the PdIn/InP (110) interface was studied in ML-r2SCAN meta-GGA, where its specific interfacial energy equals 0.8 J m-2.
RaZr(AsO4)2 (1 1 -2) (space group C2/m) was studied in ML-r2SCAN meta-GGA, where its surface energy equals 0.6 J m-2.
H-doped Ag at 700 K was studied in ML-r2SCAN meta-GGA, where its free energy change per solute atom on segregation from the bulk to grain boundaries equals 0.0 eV.
A neutral N monovacancy (V_N) in Hf3ThSc4N8 (space group P-1) (N-rich) was studied in ML-r2SCAN meta-GGA, where its defect formation energy equals 4.3 eV.
Cu vacancy (V_Cu) diffusion in Rb2CuF6 (space group I4/mmm) (ion charge: 2, path: the easiest) was studied in ML-HSE06 on a learned potential's paths, where its migration barrier equals 1.4 eV.
Within ML-r2SCAN+U and HSE06, Mg3Co5O8 (space group R-3m) is found to have a static dielectric constant of 12.
Within ML-HSE06 hybrid DFT, a N dopant on an O site (N_O) in Sr7Ta2O12 (space group R32) (remark: further charges may be stable) is found to have a (0/-1) acceptor level above the valence band of 2.0 eV.
Within ML-r2SCAN meta-GGA, HfO2 with a crystalline Hf3Ta metal gate (remark: a learned potential made the glass) is found to have a W_sep (unrelaxed) of 4.0 J m-2.
the GaSb/CdSe heterojunction on a (001) In0.875Ga0.125As substrate was studied in ML-HSE06 + SOC (remark: this method failed a lab check), where its conduction band offset of the second layer with respect to the first layer equals -0.8 eV.
Pb (111) deposited on Al2SiO5 (001) was studied in ML-r2SCAN+rVV10 with HSE06 band edges, where its n-type SBH equals 3.3 eV.
Within ML-r2SCAN+rVV10 with HSE06 band edges, Ni (001) deposited on InTaO4 (010) is found to have an n-type SBH of 1.8 eV.
P-62m Pd2Si(10-10) on I-42d CdSnP2(110), fit 2 was studied in ML-r2SCAN+rVV10 with HSE06 band edges (remark: this method failed a lab check), where its n-type SBH equals 0.4 eV.
ZnRh2SnO6 (space group P21) was studied in ML-r2SCAN+rVV10, where its formation enthalpy equals -1.4 eV atom⁻¹.
Within ML-HSE06 hybrid DFT, melt-quenched amorphous Ga0.11Ge0.38Se0.4S0.11 (remark: a learned potential made the glass) is found to have a predicted E_g excluding tail states of 2.0 eV.
Within ML-r2SCAN meta-GGA, Sr2AcMg2V2O9 (space group P1) is found to have an effective hole mass of 7 m0.
Within ML-r2SCAN meta-GGA, Hf6Co7B16 (space group Fm-3m) is found to have a K_0 of 260 GPa.
The (116) surface of CaIr4Zn8 (space group I4/mmm) was studied in ML-DFT (PBEsol), where its surface energy equals 1.5 J m-2.
Zn3In2S6 (space group R3) was studied in ML-HSE06 hybrid DFT, where its predicted band gap equals 2.5 eV.
A Pt monovacancy (V_Pt) in PtS2 (platinum disulfide) (space group P-3m1) (in the growth that favours it most) was studied in ML-r2SCAN+rVV10 with HSE06 band edges (remark: further charges may be stable), where its formation energy for E_F in the middle of the band gap equals 2.9 eV.
Rb2CaH4 (001) with a GaP (110) overlayer was studied in ML-r2SCAN+rVV10 with HSE06 band edges, where its valence band offset of the film with respect to the substrate equals 0.2 eV.
V5CP2 (space group Pbam) was studied in ML-r2SCAN meta-GGA, where its formation enthalpy equals -0.8 eV atom⁻¹.
Within ML-r2SCAN meta-GGA, Ca2Hf3O8 (1 1 0) (space group C2/m) (from the bulk band edges) is found to have an E_vac − E_VBM of 6.7 eV.
Within ML-HSE06 hybrid DFT, melt-quenched amorphous Si0.64Sc0.36O1.82 (remark: a learned potential made the glass) is found to have a predicted band gap E_g including band-tail states of 5.6 eV.
MnNiSn (space group I-4m2) was studied in ML-r2SCAN meta-GGA, where its predicted band gap equals 0.0 eV.